Surrogate-model predictions

Compound	Space group	Case	Theory	Remark	Result
zinc-blende SiGe	F-43m	1NN complex of an interstitial Ni atom with the Cr_i defect, an ordered alloy	ML-estimated HSE06	shallow levels aren't counted	transition level above valence band (+2/+1) 0.03 eV
alpha-Al2O3	R-3c	Ca-on-Al substitution and an extra Cl atom between lattice sites on neighbouring sites	ML-estimated HSE06	shallow levels aren't counted	+2/+1 ionization level above the VBM 0.39 eV